None of the values below was calculated or measured; each is a machine-learned estimate of what the named method would yield. Some random noise has been added.

For the Pd<sub>5</sub>In<sub>3</sub>/Ge(001) heterointerface hosting a substitutional carbon atom (remark: an idealized interface), the ML-estimated DFT (r2SCAN) best-site segregation energy (interface minus semiconductor interior) is about -0.4 eV.
Using ML-estimated DFT (r2SCAN), we find that the segregation energy (dopant energy at the best interface site minus that inside the semiconductor) for one boron atom in place of a host Si atom located at the Si(001)/Hf<sub>5</sub>Ga<sub>3</sub> boundary (remark: an idealized interface) is about -2.07 eV.
Applied to an interstitial zinc atom at the interface that SiGe(110) forms with Nb (remark: an idealized interface), ML-estimated DFT (r2SCAN) gives the segregation energy as about -3.0 eV.
Density functional theory with ML-estimated DFT (r2SCAN) puts the bulk-to-interface segregation energy for an interface between YSi and SiGe(001) containing phosphorus on the Si sublattice (remark: an idealized interface) at -1.9 eV.
For a system consisting of the Ti_i defect at the a-Ga<sub>0.7</sub>La<sub>0.3</sub>O<sub>1.5</sub>/Si(001) interface (remark: an idealized interface; a learned potential made the glass), the ML-estimated DFT (r2SCAN) segregation energy (minimum dopant energy over interface sites minus its energy within the semiconductor) is -2.3 eV.
Modelling one magnesium atom in place of a host Si atom at the Si(110) face beneath a layer of GdSi<sub>2</sub> (remark: an idealized interface) with ML-estimated DFT (r2SCAN), one finds that the minimum segregation energy (interface minus semiconductor interior, at the most favourable site) is -2.7 eV.
